At the ML-r2SCAN with HSE06 band edges level, K at the Ba position in post-aragonite BaCO3 (in the growth that favours it most) (remark: further charges may be stable) shows a defect formation energy E^f for a mid-gap Fermi level of -1.31 eV.
At the ML-r²SCAN level, Zr6MgO3C8 (space group Pm) shows an incompressibility of 182 GPa.
According to ML-r²SCAN, a (021)-oriented surface of SnCa3Te4 (space group Cmmm) has a valence band maximum below the vacuum level of 4.64 eV.
At the ML-r²SCAN level, a (10-1)-oriented surface of Bi5AgSe8 (space group C2/m) shows a surface energy per unit area of 0.25 J/m^2.
According to ML-r2SCAN+rVV10 with HSE06 band edges, Br at the Te position in Sc2TeSe2 (space group Immm) (in the growth that favours it most) (remark: further charges may be stable) has a defect formation energy E^f for a mid-gap Fermi level of 0.05 eV.
According to ML-r²SCAN, Ca2VBS3O3 (space group P21/c) (remark: without LO-TO splitting) has a highest-frequency Γ mode without LO–TO splitting of 1579 cm-1.
According to ML-r²SCAN, Mn3Ni2Ir (space group Cmmm) has a predicted bandgap energy of 0.00 eV.
According to an ML model of the study of adsorption in HSE06+D4 (starting from r2SCAN's structures), a (0001)-oriented surface of Sn2AlCo2 (space group P-3m1) has an energy change on hydrogen adsorption using the HSE06 hybrid functional with Grimme's D4 dispersion of -0.19 eV.